* monoclinic Ho$_{2}$Si$_{2}$O$_{7}$ (C2/m), (110) surface plane: ML-DFT (r2SCAN) surface energy γ 1.14 J/m^2
* Ag5Sb4O12 (R3m): ML-DFT (r2SCAN) estimated E$_{gap}$ 0.00 eV
* amorphous Ti31Zr27Ta29Si13: ML-DFT (r2SCAN) (remark: a learned potential made the glass) dens. 8.43 g/cm³
* Zn2Te14At2Ru5 (C2/m): ML-G0W0 with spin-orbit coupling estimated E$_{gap}$ 0.62 eV
* RbI(110) [Fm$\bar{3}$m] on top of C(110) [Fd$\bar{3}$m], lattice match 3: ML-r²SCAN+rVV10 with HSE06 band edges valence-band offset (RbI minus C) 0.19 eV
* amorphous 63.6SiO$_{2}$-13.6La$_{2}$O$_{3}$-22.7HfO$_{2}$ (mol%): ML-DFT (r2SCAN) (remark: a learned potential made the glass) static dielectric constant 10.6
* Y8SiTe4P3 (R-3m): ML-hybrid DFT (HSE06) estimated E$_{gap}$ 0.00 eV
* amorphous As$_{37}$Se$_{39}$S$_{24}$: ML-r²SCAN+rVV10 (remark: a learned potential made the glass) dens. 3.90 g/cm³
* Ba2GeO3 (Immm), (110) surface, from the bulk band edges: ML-DFT (r2SCAN) valence band maximum below the vacuum level 3.24 eV
* monoclinic Cs$_{2}$K$_{2}$RuO$_{4}$ (C2/m), temp. 300 K: ML-DFT (r2SCAN) k$_{L}$ (no isotope scattering) 1.31 W m-1 K-1
* Rb2AgRhBr6 (Cm): ML-r²SCAN+rVV10 hole effective mass m$_{p}$* 1.93 m0
* tetragonal Sr$_{2}$Al$_{8}$In$_{3}$Au$_{3}$ (I4cm): ML-DFT (r2SCAN) G-modulus 35.9 GPa
* triclinic Cs$_{2}$SeO$_{4}$ (P1): ML-DFT (r2SCAN) estimated E$_{gap}$ 4.63 eV
* amorphous Si$_{0.83}$Zr$_{0.17}$O$_{1.217}$N$_{0.522}$: ML-r²SCAN with HSE06's shift (remark: a learned potential made the glass; this method failed a lab check) estimated optical band gap E$_{g}$ from the Tauc plot 4.14 eV
* hexagonal Nb$_{12}$Si$_{34}$Ag$_{8}$Te$_{4}$Rh$_{17}$ (P6$_{3}$/mmc): ML-DFT (r2SCAN) ω$_{p}$ 2.23 eV
* tetragonal Ba$_{2}$Sr$_{4}$Zn$_{3}$Cd$_{16}$Pd$_{8}$ (P4/mmm): ML-DFT (r2SCAN) B$_{0}$ 55 GPa
* Ta$_{2}$AlC(0001) [P6$_{3}$/mmc] deposited on Pd$_{2}$Ge(10$\bar{1}$0) [P$\bar{6}$2m]: ML-r²SCAN+rVV10 (remark: this method failed a lab check) ideal work of separation (W$_{sep}$) 4.36 J/m^2
* RuO$_{2}$(110)/α-In$_{2}$Se$_{3}$ monolayer (tetrahedral In down) junction: ML-r²SCAN+rVV10 with HSE06 band edges (remark: this method failed a lab check) n-type barrier height 0.96 eV
* rhombohedral Be$_{3}$TeO$_{6}$ (R$\bar{3}$): ML-DFT (r2SCAN) electron effective mass 0.66 m0
* ZrO$_{2}$/Pt$_{3}$Be interface: ML-DFT (r2SCAN) (remark: a learned potential made the glass) unrelaxed work of adhesion 2.00 J/m^2
* hexagonal LuInO$_{3}$ (P6$_{3}$cm), temp. 300 K: ML-DFT (r2SCAN) k$_{L}$ (no isotope scattering) 9.5 W m-1 K-1
* tetragonal CsGaP$_{2}$ (P$\bar{4}$2$_{1}$m), temp. 300 K: ML-r²SCAN+rVV10 k$_{L}$ (no isotope scattering) 2.16 W m-1 K-1
* Nb3Zn3N (Fd-3m), neutral Nb vacancy, Nb-rich: ML-DFT (r2SCAN) energy of formation 2.69 eV
* tetragonal La$_{5}$Au$_{2}$Sb (I4/mcm), (110) surface plane: an ML model of the study of adsorption in HSE06+D4 (starting from r²SCAN's structures) HSE06-D4 E$_{ad}$ of O -3.40 eV
* monoclinic SbP$_{4}$O$_{12}$ (C2/c): ML-DFT (r2SCAN) B$_{0}$ 36.2 GPa
* amorphous 28.9Al$_{2}$O$_{3}$-43.8TeO$_{2}$-21.1La$_{2}$O$_{3}$-6.2Y$_{2}$O$_{3}$ (mol%): ML-DFT (r2SCAN) (remark: a learned potential made the glass) estimated band gap E$_{g}$ including band-tail states 3.25 eV
* Ti4GaAs4Pt4Au (F-43m), Au and Ga on each other's sites, charge: 0: ML-DFT (r2SCAN) ΔE for site exchange of a nearby atom pair 0.75 eV
* Ca$_{3}$SnO(100) [Pm$\bar{3}$m] on top of LiO(11$\bar{2}$0) [P6$_{3}$/mmc]: ML-r²SCAN+rVV10 with HSE06 band edges valence-band offset (Ca$_{3}$SnO minus LiO) 3.92 eV
* rhombohedral Mn$_{12}$As$_{13}$ (R$\bar{3}$): ML-DFT (PBEsol) estimated E$_{gap}$ 0.00 eV
* cubic YRhP (P2$_{1}$3), (110) surface plane: ML-RPBE DFT-RPBE adsorption energy E$_{ads}$ of H -0.50 eV
* YSrAsO (P4/nmm), (201) surface: ML-DFT (r2SCAN) valence band maximum below the vacuum level 3.13 eV
* amorphous SiO$_{2}$/HfO$_{2}$ stack with an oxide layer whose cations are 75% molybdenum and 25% cerium: ML-DFT (r2SCAN) (remark: a learned potential made the glass; this method failed a lab check; the HfO2 is largely crystalline) threshold voltage shift -0.395 V